Estimated by a model fitted to DFT

{"formula": "film of Sb (0001) on La2GeI2 (0001)", "xc": "ML-estimated r²SCAN+rVV10", "remark": "this method failed a lab check: work of separation", "separation work [J/m2]": 0.24}
{"formula": "Ce (001) coating on FeSi-structured CoSi (110)", "xc": "ML-estimated r²SCAN+rVV10", "remark": "this method has passed no lab check, and failed one on pairs that react", "ideal work of separation (W_sep) [J/m2]": 3.25}
{"formula": "film of CsAgO (100) on MgRh2O4 (111)", "xc": "ML-estimated r²SCAN+rVV10", "separation work [J/m2]": 1.25}
{"formula": "R-3c Al6Ge5(11-20) on C2221 Y3TaO7(110)", "xc": "ML-estimated r²SCAN+rVV10", "separation work [J/m2]": 1.59}